Machine-learning estimates, not calculations

Within ML-r2SCAN+rVV10, CsO(011) on top of RbHoSe2(10-11) is found to have an ideal work of separation (W_sep) of 0.4 J/m2.
Within ML-r2SCAN+rVV10, Pm-3m ZrIr3(100) on Fm-3m TaN(100) is found to have an ideal work of separation (W_sep) of 4.5 J/m2.